Machine-learning estimates (not simulated directly).

ML-r²SCAN+rVV10 gives Cs3CuS2 (cesium copper sulfide) (space group R-3c) a mean electron mass of 0.48 electron masses.